Approximate values: calculated results with some random noise added.

For reference, the approximate r²SCAN with HSE06 band edges p-type Schottky barrier for the Si(110)–PdSi interface, with F segregated at the interface (remark: this method failed its lab check) is about 0.36 eV.
In the approximate HSE06 hybrid DFT description of tin incorporated on aluminum, gallium or indium sites at the interface between In<sub>0.5</sub>Al<sub>0.5</sub>As and the In<sub>0.5</sub>Ga<sub>0.5</sub>As(001) substrate (impurity sheet density 1.44×10¹⁴ cm⁻²), the ΔE for solute transfer (bulk In<sub>0.5</sub>Ga<sub>0.5</sub>As → bulk In<sub>0.5</sub>Al<sub>0.5</sub>As) is about 0.2 eV.
With the approximate r2SCAN meta-GGA functional, the (3-/2-) charge transition level above the VBM for hafnium-site titanium next to an oxygen interstitial in orthorhombic hafnium(IV) oxide (#29) works out to 3.7 eV.
The value we adopt for the approximate HSE06 hybrid DFT E<sub>bind</sub> for neutral pair from neutral constituents (positive means attraction) of Be on Ga's site next to In on Ga's site in wurtzite GaN (P63mc) is 0.4 eV.
With the approximate HSE06 hybrid DFT functional, the metastable (3-/2-) charge transition level below the CBM for silicon-site phosphorus next to silicon-site phosphorus in tetragonal zirconium(IV) silicate (#141) works out to about -0.3 eV.
For a system consisting of the SrGeO<sub>3</sub>/BiAlO<sub>3</sub> heterojunction grown on BiAlO<sub>3</sub>(001), the approximate dielectric-dependent hybrid+SOC barrier height for holes going from SrGeO<sub>3</sub> to BiAlO<sub>3</sub> is -1.03 eV.
Property: barrier height for electrons going from CeO<sub>2</sub> to RbLuS<sub>2</sub>; system: R-3m RbLuS2(0001) on Fm-3m CeO2(111); approximate r²SCAN+rVV10 with HSE06 band edges value: 2.6 eV.
Density functional theory with approximate r2SCAN meta-GGA puts the E<sub>bind</sub> for F<sub>O</sub><sup>1+</sup> + N<sub>O</sub><sup>3+</sup> ⇌ (F<sub>O</sub>-N<sub>O</sub>)<sup>4+</sup> (positive means attraction) for oxygen-site fluorine next to oxygen-site nitrogen in periclase (magnesium monoxide) (remark: F_O–N_O(+4) may not be converged) at about -0.6 eV.
Question: For a NbSe<sub>2</sub> contact to monolayer PtSe<sub>2</sub>, what is the work of separation without relaxation in approximate r²SCAN+rVV10? Answer: 0.61 J/m2.
With approximate r2SCAN meta-GGA, the energy of the lowest-lying structure found with net charge -3 and pair distance 4.45 Å, referenced to the closest pair for hafnium-site magnesium next to oxygen-site nitrogen in monoclinic hafnium(IV) oxide (#14) is -0.4 eV.
We report the approximate PBE0 (0/1+) charge transition level above the VBM for Ti on Ga's site next to Zn on Ga's site in beta-Ga2O3 (C2/m) as 1.38 eV.
Checked the approximate HSE06+SOC barrier height for holes going from In<sub>0.1875</sub>Al<sub>0.0625</sub>Ga<sub>0.75</sub>Sb to GaSb for the In<sub>0.1875</sub>Al<sub>0.0625</sub>Ga<sub>0.75</sub>Sb/GaSb heterojunction grown on GaSb(001) and got about -0.03 eV.
